| formula | symmetry | theory | valence spin splitting [meV] |
|---|---|---|---|
| AgAsO2(TeO3) | Pm | ML-r2SCAN + SOC | 13.9 |
| NaI·H2O | Pmma | ML-r2SCAN + SOC | 0.0 |
| AgBe4VO7 | P63mc | ML-r2SCAN + SOC | 0.1 |
| Rb2Zn3H8 | C2/m | ML-r2SCAN + SOC | 0.0 |
| K2SnBr6 | Fm-3m | ML-r2SCAN + SOC | 0.0 |
| Na2MoWO7 | P2_1/c | ML-r2SCAN + SOC | 0.0 |
| TlFe(BO3)2 | R-3 | ML-r2SCAN + SOC | 0.0 |
| Sr3Sn2MoO9 | C2/m | ML-r2SCAN + SOC | 0.0 |
| CsInHfBr6 | F-43m | ML-r2SCAN + SOC | 8.1 |
| C17H13VS3 | P-1 | ML-r2SCAN + SOC | 0.0 |
| Rb2Sc2PtSe3O3 | P2_1 | ML-r2SCAN + SOC | 15.2 |
| Cs3ScSb2Te6 | C2/m | ML-r2SCAN + SOC | 0.0 |